AlAs1−xPx (x = 0.1875)/AlxGa1−xAs (x = 0.0625) interface, pseudomorphic on GaAs(001) by ML-HSE06+SOC (remark: this method failed a lab check) -> valence band offset of the first layer with respect to the second layer -0.6 eV
monoclinic CsTiO10N3 (space group #4) by ML-r2SCAN+rVV10 -> K0 16 GPa
Sc2Al4Zn14Pd2Au (space group Cm) by ML-DFT (r2SCAN) -> G 50 GPa
NiGaTaO5 (space group C2/c), Hf on Ta's site by ML-r2SCAN with HSE06 band edges (remark: further charges may be stable) -> (−/0) defect level above the top of the valence band 0.9 eV
orthorhombic Pd2Mg3Y (space group #71) by ML-DFT (r2SCAN) (remark: without LO-TO splitting) -> highest Γ-point phonon frequency 279 cm^-1
Ti (space group Fm-3m), dilute Hf solute by ML-DFT (r2SCAN) -> solution energy relative to the elemental solute 0.3 eV
monoclinic Ag4PdMg (space group #12) by ML-DFT (r2SCAN) -> G 31 GPa
bilayer NbIrTe4 by ML-r2SCAN+rVV10 (remark: this method failed a lab check) -> separation work 0.36 J/m2
amorphous Ge14Ga6Te80 by ML-r2SCAN+D3 (remark: a learned potential made the glass) -> estimated gap without tail states 0.9 eV
monoclinic Os3BaO6 (space group #12) by ML-r2SCAN+U -> plasma frequency 1.6 eV
glassy Ge30As33Te30Se7 (at.%) by an ML model of a learned potential -> ρ_mass 5.0 g/cm3
orthorhombic AlPtCa (space group #62) by ML-DFT (r2SCAN) -> ΔHf -1.0 eV per atom
orthorhombic Cu5Pt6Ti (space group #65) by ML-DFT (r2SCAN) -> estimated electronic band gap 0.0 eV
monoclinic ScAl3N4 (010) [wurtzite (11-20)] on top of tetragonal Si3Ge (112) [diamond structure (110)] by ML-r2SCAN+rVV10 with HSE06 band edges -> valence band offset of the film with respect to the substrate -2.8 eV
glassy Al0.57Hf0.43O0.79N0.62 by ML-DFT (r2SCAN) (remark: a learned potential made the glass) -> static k value 15
rhombohedral GaPt2La (space group #166) by ML-DFT (r2SCAN) -> K0 116 GPa
orthorhombic HgCd2Sr3F12 (space group #41) by ML-DFT (r2SCAN) -> average electron effective mass 0.7 m₀
amorphous Nb56B17La15Al12 oxynitride with 17% N by ML-r2SCAN+rVV10 (remark: a learned potential made the glass) -> Young's modulus 92 GPa
monoclinic Li2Ba4O10 (space group #12), (010)-oriented surface by ML-DFT (r2SCAN) -> VBM depth below vacuum 3.8 eV
InxGa1−xAs (x = 0.625)/zinc telluride interface, pseudomorphic on Zn0.375Cd0.625Se(001) by ML-HSE06+SOC (remark: this method failed a lab check) -> conduction band offset of the second layer with respect to the first layer 1.5 eV
monoclinic MgHg2Se3 (space group #9), (101)-oriented surface by ML-r2SCAN+rVV10 -> E_surf 0.4 J/m2
tetragonal Cu2TiY (space group #123) by ML-DFT (r2SCAN) -> ΔHf -0.1 eV per atom
Zr3Co contact to gallium nitride (0001) by ML-DFT (r2SCAN) -> interface energy E_int -1.3 J/m2
monoclinic CaK4O3 (space group #9) by ML-r2SCAN+U -> K0 30 GPa